Properties predicted by machine learning for known or invented materials (not calculations).

| crystal | space group | case | functional | remark | result |
|---|---|---|---|---|---|
| monolayer SnS2 on Cd(0001) | - | - | ML-r²SCAN+rVV10 with HSE06 band edges | this method failed a lab check | electron injection barrier 0.12 eV |
| crystalline OsN gate electrode on a-ZrO2 | - | - | ML-r2SCAN | a learned potential made the glass | ideal work of separation with unrelaxed surfaces 2.09 J/m^2 |
| LaAg2CdBi2 | P-4m2 | - | ML-PBEsol | - | incompressibility 65 GPa |
| Te0.52Ge0.29B0.19 glass | - | - | ML-r²SCAN with HSE06's shift | a learned potential made the glass; this method failed a lab check | estimated optical band gap (Tauc) 0.69 eV |
| Sc2SnS5 | C2/m | temperature: 300 | ML-r2SCAN | - | κL (avg., isotopically pure, 300 K, r2SCAN-BTE) 3.9 W m⁻¹ K⁻¹ |
| ferric oxide | P-421c | O self-interstitial, in the growth that favours it most | ML-r²SCAN with HSE06 band edges | further charges may be stable | E_form (EF at midgap) 2.48 eV |
| amorphous Fe43Al37Ti14Pt6 oxide | - | - | ML-r²SCAN with HSE06's shift | a learned potential made the glass; this method failed a lab check | estimated optical band gap (Tauc) 4.01 eV |
| BaLa10Te7PtRh2 | I4/mmm | (001) surface | ML-r²SCAN+rVV10 | - | γ_surf 0.51 J/m^2 |
| WSeS | P-6m2 | P on Se's site | ML-HSE06 | further charges may be stable | (1+/0) charge transition level above the VBM 0.01 eV |
| Ti4NiSnPt2 | P63/mmc | - | ML-PBEsol | - | estimated E_gap 0.00 eV |
| bcc Nb(110)/monoclinic Ga2Se3(010) | - | - | ML-r²SCAN+rVV10 with HSE06 band edges | this method failed a lab check | electron injection barrier 0.76 eV |
| silicon boron hafnium oxynitride glass (Si0.74B0.14Hf0.12O0.847N0.722) | - | - | ML-r²SCAN+rVV10 | a learned potential made the glass | Young's modulus E 133 GPa |
| Ca3Al2N4 | Pnnm | - | ML-r2SCAN | - | elastic shear modulus 71 GPa |
| (B₂O₃)₀.₃₃₃(Sc₂O₃)₀.₂₅₄(ZrO₂)₀.₄₁₃ glass | - | - | ML-r²SCAN+rVV10 | a learned potential made the glass | formation energy -3.27 eV atom⁻¹ |
| Ir3Ni6Ge2 | Im-3m | - | ML-r2SCAN | - | incompressibility 240 GPa |
| Sc2Ti3Ge3 | P63/mcm | (10-11) surface | ML-r2SCAN | - | workfunction 3.46 eV |
| MoTi3P2 | Pmc21 | - | ML-r2SCAN | - | estimated E_gap 0.00 eV |
| Bi(0001)/Ta-terminated aluminium diboride-type TaB2(0001) stack | - | - | ML-r²SCAN+rVV10 | this method failed a lab check | W_sep 1.83 J/m^2 |
| Nb2Ir3Mo2 | R-3m | - | ML-r2SCAN | - | incompressibility 284 GPa |
| NaTaO3/BaTiO3 on KNbO3(001) | - | - | an ML model of a dielectric-dependent hybrid with spin–orbit coupling | this method failed a lab check | valence-band offset (NaTaO3 minus BaTiO3) -0.39 eV |
| R-3m Bi3Se4(0001) on R-3c Al2O3(01-12) | - | - | ML-r²SCAN+rVV10 | this method failed a lab check | W_sep 0.40 J/m^2 |
| ordered MgSn0.5Si0.5As2 | I-4 | - | ML-r²SCAN+rVV10 | - | electron effective mass 0.252 m_0 |
| ordered K0.5Na0.5Se2 | P4/nbm | - | ML-r²SCAN+rVV10 | without LO-TO splitting | maximum zone-center phonon frequency (no LO-TO splitting) 256 1/cm |
| film of PtGe2 on ZnO(0001) | - | - | ML-r2SCAN | - | interfacial energy σ 1.11 J/m^2 |
| C2/m TaSb2(001) on P63/mmc V2AlC(0001) | - | - | ML-r²SCAN+rVV10 | this method failed a lab check | W_sep 4.02 J/m^2 |
| scandium vanadate | Cmcm | Cr on the vanadium site | ML-r²SCAN with HSE06 band edges | further charges may be stable | (1+/0) charge transition level above the VBM 2.66 eV |
| Ba3BAsS7 | Pnma | (102) surface, from the bulk band edges | ML-HSE06 | - | ionisation energy 5.52 eV |
| Hf4Ni3Ir | Pmm2 | (001) surface | ML-r2SCAN | - | workfunction 3.82 eV |
| a-SiO2/(Sr,Ti)Ox/a-HfO2 (interlayer with Sr:Ti = 50:50 and 10.9×10¹⁴ cations cm⁻²) | - | - | ML-r2SCAN | a learned potential made the glass; this method failed a lab check; the HfO2 is largely crystalline | Vt shift -0.628 V |
| bcc Cs(110) deposited on orthorhombic GeAsSe(001) | - | - | ML-r²SCAN+rVV10 | this method failed a lab check | W_sep 0.74 J/m^2 |
| TiNiGa | P-62m | (10-10) surface | ML-r2SCAN | - | workfunction 4.35 eV |
| InTiWO6 | P42nm | - | ML-HSE06 | - | clamped-ion dielectric permittivity ε(∞) 5.42 |